Estimates, from a fitted model

# ML-estimated band gap [electronvolts]; ML-estimated highest Raman-active frequency [cm⁻¹]; ML-estimated high-frequency dielectric constant; ML-estimated formation enthalpy [eV/atom]
Cs$_{3}$Ga$_{1.94}$Nd$_{0.06}$Cl$_{9}$ (cesium gallium neodymium chloride): 5.35 370 2.6 -1.92
Ba$_{2}$NdGaTe$_{5}$ (barium neodymium gallium telluride): 1.11 210 7.6 -1.49
Sb$_{3}$N$_{5}$: 1.69 920 8 0.45
In$_{0.94}$Al$_{0.06}$As (indium aluminum arsenide): 0.55 300 12 -0.31
Co$_{0.85}$Ni$_{0.15}$I$_{2}$O$_{6}$: 3.42 870 4.0 -0.59
ZrNBr$_{0.1}$Cl$_{0.9}$ (R-3m, #166): 2.73 630 5.2 -2.08
Mg$_{0.97}$Eu$_{0.03}$InPS: 2.33 370 5.9 -0.91
AsCl$_{2.9}$Br$_{0.1}$: 4.32 390 3.5 -0.79
In$_{0.82}$Ga$_{0.18}$Sb$_{0.24}$As$_{0.76}$: 0.35 240 13 -0.25
Ga$_{0.9}$Zn$_{0.1}$Sb$_{0.9}$Te$_{0.1}$: 0.77 240 14 -0.24
Li$_{6.95}$Na$_{0.05}$SbO$_{6}$: 5.37 690 3.0 -2.11
Co$_{4.2}$GaSn$_{0.8}$O$_{7}$ (cobalt gallium tin oxide): 2.54 680 4.3 -1.55
Sc$_{0.95}$Mg$_{0.05}$N (scandium magnesium nitride): 1.32 450 9 -2.11
CuAg$_{2}$SbS$_{3}$: 1.66 340 9 -0.24
Hg$_{0.1}$Ba$_{1.624}$H$_{2.447}$Cl (P-3m1, #164): 2.97 990 3.9 -1.27
Ba$_{0.02}$Sr$_{0.98}$O (barium strontium oxide): 5.63 270 3.5 -3.06
BaTlBiSe$_{3}$ (barium thallium bismuth selenide): 1.00 170 10 -1.01
SrLa₆PdI₁₂: 0.94 190 6.4 -1.60
GaSb$_{0.98}$As$_{0.02}$: 0.66 230 14 -0.22
Mo$_{0.26}$W$_{0.74}$S$_{1.27}$Se$_{0.73}$: 1.88 450 12 -0.83
K1.94Cs0.06PHO4: 6.84 2000 2.3 -2.31
LiEr0.84Gd0.16O2: 6.08 640 3.5 -3.25
HfTe2O8: 3.43 900 4.1 -1.81
CsAg2TaSe4: 2.12 280 4.9 -0.74